Machine-learning estimates, not calculations

Calculations on the TaNi$_2$(110)/CaAg(010) interface with estimated r2SCAN+rVV10 yield a work of separation (WoS) of 2.4 J m⁻².

With estimated r2SCAN+rVV10, we obtain for the Lu(0001)/WN(10$\bar{1}$2) interface a work of separation (WoS) of 4 J m⁻².

Calculations on the Sm$_2$O$_2$S(0001)/KPrTe$_2$(10$\bar{1}$4) interface with estimated r2SCAN+rVV10 yield a work of separation (WoS) of 0.6 J m⁻².

With estimated r2SCAN+rVV10, we obtain for the IrO$_2$(101)/TaRu(110) interface a work of separation (WoS) of 5.1 J m⁻².

With estimated r2SCAN+rVV10, we obtain for the Y$_3$Ge$_5$(001)/MgAu(111) interface a work of separation (WoS) of 1.7 J m⁻².

Calculations on Fd-3m LiZn(111) on Pa-3 PdAs2(111) with estimated r2SCAN+rVV10 yield a work of separation (WoS) of 2.3 J m⁻².

Calculations on Fm-3m Pt(111) on Im-3m Nb(111) with estimated r2SCAN+rVV10 yield a work of separation (WoS) of 5.4 J m⁻².

With estimated r2SCAN+rVV10, we obtain for the LaZn(110)/TaON(100) interface (remark: this method failed a lab check: work of separation) a work of separation (WoS) of 1.8 J m⁻².